Q: What does ML-r²SCAN+rVV10 with HSE06 band edges give for Mg2SiO4 (100) with an Ag (111) overlayer?
A: The Schottky barrier Φn is 3.73 eV.

Task: estimate the ML-r2SCAN result for NdZr3F15 in R3m.
Answer: formation enthalpy -3.92 eV/atom